Estimates from a network trained on simulations:

ML-r²SCAN predicts that amorphous Ga81Al19 oxynitride with 68% N (remark: a learned potential made the glass) has a static relative permittivity of 11.8.

ML-r²SCAN gives melt-quenched amorphous Si₀.₇₄Al₀.₂₁La₀.₀₅O₁.₄₅N₀.₂₈ (remark: a learned potential made the glass) an estimated band gap Eg including band-tail states of 3.66 eV.

ML-r²SCAN+rVV10 gives amorphous Al54Hf26La20 oxide (remark: a learned potential made the glass) a gravimetric density of 5.75 g/cm^3.

ML-r²SCAN+U predicts that Sb and Ni on each other's sites in NiSb3O6 (P2/c) (charge: 0) has a formation energy of a close antisite pair of 1.92 eV.

an ML model of the study of adsorption in HSE06 (starting from r²SCAN's structures) predicts that a (105) slab of Y₃P₂N (No. 71) has a Cl adsorption energy (HSE06) of -1.64 eV.

ML-r²SCAN+rVV10 predicts that the strontium gallium titanium oxide Sr₃Ga₁₀TiO₂₀ (No. 12) has an εs of 17.8.

ML-r²SCAN+rVV10 with HSE06 band edges gives Ni (111) bonded to LiCl (001) a barrier height ΦBn of 3.82 eV.

ML-r²SCAN gives the uranium titanium sulfide UTi₄S₈ (No. 12) a resistivity ρ at 300 K of 128 μΩ-cm.

ML-r²SCAN+rVV10 gives Cmc2₁ Cs₂S₃ (110)/Fm3̄m MgO (100) (remark: this method failed a lab check) an interfacial work of separation of 0.25 J m⁻².

ML-r²SCAN with hybrid band edges predicts that amorphous Zr₀.₈Y₀.₂O₁.₉ on an InGaAs₂ substrate (remark: a learned potential made the glass; this method failed a lab check) has a ΔEc (Zr₀.₈Y₀.₂O₁.₉ relative to InGaAs₂) of 2.42 eV.

ML-HSE predicts that the (001) surface of Nd2Ti2O5Se2 (I4/mmm) (from the bulk band edges) (remark: 4f levels left out) has a VBM depth below vacuum of 6.44 eV.

ML-r²SCAN gives the scandium zirconium silicide Sc₅ZrSi₆ (No. 71) a compression modulus of 106 GPa.

ML-r²SCAN predicts that Ge and Si on each other's sites in RuGeSi (C2/c) (charge: 0) has a formation energy of a close antisite pair of 0.10 eV.

ML-r²SCAN with HSE06 band edges predicts that the Ti₃Pt–Ga₂AsP (001) interface (remark: this method failed a lab check) has a barrier height ΦBn of 0.92 eV.

ML-r²SCAN predicts that CsH₂AsO₃Se (No. 8) has an effective mass of holes of 4.9 m₀.

ML-r²SCAN with HSE06's shift predicts that melt-quenched amorphous Ag₆₅Al₂₄Se₁₁ (remark: a learned potential made the glass; this method failed a lab check) has an estimated Tauc band gap of 1.82 eV.